## Sn(100)/Sr-terminated SrSnO3(010) (orthorhombic perovskite type)
ML-r2SCAN+rVV10 with HSE06 band edges results
electron barrier: 0.21 eV

## Pd(001)/ZnAl2O4(001) (spinel type)
ML-r2SCAN+rVV10 with HSE06 band edges results
electron barrier: 3.05 eV

## Cu(001)/BaSO4(001) (baryte type)
ML-r2SCAN+rVV10 with HSE06 band edges results
electron barrier: 3.87 eV

## Cu(111)/YPO4(100) (zircon type)
ML-r2SCAN+rVV10 with HSE06 band edges results
electron barrier: 3.64 eV

## Ni(111)/SrF2(111) (fluorite type)
ML-r2SCAN+rVV10 with HSE06 band edges results
electron barrier: 3.50 eV

## Al3Sc(111)/YF3(111) (β-YF3 type)
ML-r2SCAN+rVV10 with HSE06 band edges results
electron barrier: 3.38 eV

## Au(111)/LaScO3(010) (orthorhombic perovskite type)
ML-r2SCAN+rVV10 with HSE06 band edges results
electron barrier: 3.99 eV

## Mo(110)/LaOBr(001) (matlockite type)
ML-r2SCAN+rVV10 with HSE06 band edges results
electron barrier: 1.23 eV

## Cu(111) on SnO2-ended BaSnO3(001) (cubic perovskite structure)
ML-r2SCAN+rVV10 with HSE06 band edges results
electron barrier: 0.03 eV

## Co(0001)/LaScO3(100) (orthorhombic perovskite type)
ML-r2SCAN+rVV10 with HSE06 band edges results
electron barrier: 2.24 eV

## Pd(111)/MgTiO3(10−14) (ilmenite type)
ML-r2SCAN+rVV10 with HSE06 band edges results
electron barrier: 1.75 eV

## Pt(001)/ThO2(111) (fluorite type)
ML-r2SCAN+rVV10 with HSE06 band edges results
electron barrier: 3.25 eV

## Bi(0001)/Ta3N5(110) (pseudobrookite type)
ML-r2SCAN+rVV10 with HSE06 band edges results
electron barrier: 0.46 eV

## Ag(111)/BaO-terminated BaZrO3(001) (cubic perovskite type)
ML-r2SCAN+rVV10 with HSE06 band edges results
electron barrier: 2.46 eV

## Os(0001)/AlPO4(10−12) (berlinite type)
ML-r2SCAN+rVV10 with HSE06 band edges results
electron barrier: 3.07 eV

## Al3Sc(111) on LaInO3(010) (orthorhombic perovskite structure)
ML-r2SCAN+rVV10 with HSE06 band edges results
electron barrier: 1.13 eV